Surrogate-model predictions

According to estimated r2SCAN+rVV10, orthorhombic GeS(001) covered by cubic SrO(100) has a work of separation of 0.4 J/m².

According to estimated r2SCAN+rVV10, tetragonal BiOI(001) covered by tetragonal CuPN₂(101) has a work of separation of 0.42 J/m².

At the estimated r2SCAN+rVV10 level, Pnma HfSi(001) on P41212 TeO2(110) (remark: this method failed a lab check: work of separation) shows a work of separation of 2.03 J/m².

At the estimated r2SCAN+rVV10 level, Cu(111) bonded to NbSi₂(0001) (C40 structure) (remark: this method has passed no lab check, and failed one on pairs that react) shows a work of separation of 3.32 J/m².

At the estimated r2SCAN+rVV10 level, cubic Au(100) covered by orthorhombic MoP₂(111) shows a work of separation of 2.22 J/m².

According to estimated r2SCAN+rVV10, orthorhombic LaRh(010) covered by cubic BaMoO₃(100) has a work of separation of 3.15 J/m².

According to estimated r2SCAN+rVV10, Cmc21 WP2(010) on Fm-3m Cu(111) has a work of separation of 2.23 J/m².

At the estimated r2SCAN+rVV10 level, cubic HoAuSn(110) covered by cubic RbF(100) shows a work of separation of 0.67 J/m².